{"compound": "BaCuTe2Yb7", "space_group": "Ama2", "method": "ML-r²SCAN", "vibrational Helmholtz free energy at 298 K [meV/atom]": -81}
{"compound": "BaMo2O4", "space_group": "Cmcm", "method": "ML-r2SCAN+U", "vibrational Helmholtz free energy at 298 K [meV/atom]": 26}
{"compound": "trigonal Ra3Bi2", "space_group": "P-3m1", "method": "ML-r2SCAN+rVV10", "vibrational Helmholtz free energy at 298 K [meV/atom]": -100}
{"compound": "tetragonal Zn2AuGa", "space_group": "I4mm", "method": "ML-r²SCAN", "vibrational Helmholtz free energy at 298 K [meV/atom]": -54}
{"compound": "triclinic Au2SiO4(CN2)", "space_group": "P-1", "method": "ML-r²SCAN", "vibrational Helmholtz free energy at 298 K [meV/atom]": 62}
{"compound": "triclinic BiC4O4F6", "space_group": "P-1", "method": "ML-r2SCAN+rVV10", "vibrational Helmholtz free energy at 298 K [meV/atom]": 67}
{"compound": "trigonal NiCuMo2", "space_group": "P-3m1", "method": "ML-r²SCAN", "vibrational Helmholtz free energy at 298 K [meV/atom]": -9}
{"compound": "monoclinic Bi3Ga5S12", "space_group": "C2/m", "method": "ML-r²SCAN", "vibrational Helmholtz free energy at 298 K [meV/atom]": -16}